hexagonal SnK₃ (No. 194) was studied in ML-r²SCAN+rVV10, where its formation enthalpy equals -0.2 eV per atom.

The (201) surface of LiSr24Sb6I29 (C2/m) was studied in ML-DFT (r2SCAN), where its surface energy σ equals 0.2 J m-2.